Estimated by a model fitted to DFT

Within ML-r2SCAN+rVV10, Ar(100) on top of RbGeI$_3$(100) is found to have a work of separation of 0.1 J/m².
Within ML-r2SCAN+rVV10, HoS(100) on top of Fe(110) is found to have a work of separation of 2 J/m².
a CuAu(101)/O-terminated PtCoO$_2$(01$\bar{1}$1) (delafossite type) stack was studied in ML-r2SCAN+rVV10 (remark: this method has passed no lab check, and failed one on pairs that react), where its work of separation equals 1.8 J/m².
Cmc21 Ag2GeS3(100) on R-3m BaGeF6(11-20) was studied in ML-r2SCAN+rVV10, where its work of separation equals 0.2 J/m².
Within ML-r2SCAN+rVV10, KPrO$_2$(10$\bar{1}$4) on top of ZrS$_3$(001) is found to have a work of separation of 0.6 J/m².
ZrPtGe(001) on top of MoSi$_2$(001) was studied in ML-r2SCAN+rVV10, where its work of separation equals 3.3 J/m².
Within ML-r2SCAN+rVV10, Pb(111) on MgTiO3(10−14) (ilmenite structure) (remark: this method failed a lab check: a work of adhesion's change between two substrates) is found to have a work of separation of 0.5 J/m².
Within ML-r2SCAN+rVV10, TiAlN$_2$(110) [rock salt (100)] on top of cubic TaN(100) is found to have a work of separation of 1.5 J/m².
Within ML-r2SCAN+rVV10, F-43m TiNiSn(110) on I4/mmm Bi2O2Te(103) is found to have a work of separation of 1.9 J/m².
Within ML-r2SCAN+rVV10, NiSi(001) on top of TaB(111) is found to have a work of separation of 3.8 J/m².
Within ML-r2SCAN+rVV10, P-3m1 Ta2C(0001) on R-3 Y6WO12(11-20) (remark: this method failed a lab check: work of separation) is found to have a work of separation of 1.5 J/m².
Within ML-r2SCAN+rVV10, GdAlO$_3$(100) on top of ZnPdF$_6$(01$\bar{1}$2) is found to have a work of separation of 3.2 J/m².
Within ML-r2SCAN+rVV10, NiGe(001) on top of Rh(111) is found to have a work of separation of 3.5 J/m².
NbB(010) on top of cubic TaN(100) was studied in ML-r2SCAN+rVV10, where its work of separation equals 3 J/m².
ZrW$_2$(110) on top of SrHg(110) was studied in ML-r2SCAN+rVV10, where its work of separation equals 2.5 J/m².
Within ML-r2SCAN+rVV10, IrO$_2$(110) on top of Nb$_3$Al$_2$C(100) is found to have a work of separation of 4.4 J/m².
Within ML-r2SCAN+rVV10, MoP(10$\bar{1}$0) on top of Co$_2$MnSn(100) is found to have a work of separation of 4 J/m².
V$_3$Sb(111) on top of Fe$_3$O$_4$(111) was studied in ML-r2SCAN+rVV10, where its work of separation equals 3.3 J/m².
Sc$_2$C(0001) on top of Cu(100) was studied in ML-r2SCAN+rVV10, where its work of separation equals 3.2 J/m².
Pbam Ca2SnO4(010) on R-3c InF3(01-12) was studied in ML-r2SCAN+rVV10, where its work of separation equals 1.7 J/m².
Nb$_3$B$_2$(111) on top of Os(0001) was studied in ML-r2SCAN+rVV10, where its work of separation equals 5.5 J/m².
Pd(100) on top of YbSi$_2$(11$\bar{2}$0) was studied in ML-r2SCAN+rVV10, where its work of separation equals 3.7 J/m².
Ca$_2$SiO$_4$(100) on top of BiSe$_2$(100) was studied in ML-r2SCAN+rVV10, where its work of separation equals 0.7 J/m².
Gd$_2$BiO$_2$(001) on top of Mg$_3$Sb$_2$(0001) was studied in ML-r2SCAN+rVV10 (remark: this method failed a lab check: work of separation), where its work of separation equals 1.6 J/m².